Machine-learning estimates, not calculations

When niobium migration by the vacancy mechanism in SiC (F-43m) (3C, on Si's site, paired with a vacancy of Si, charge +1) is calculated with ML-estimated r2SCAN, the migration barrier is 4.98 eV.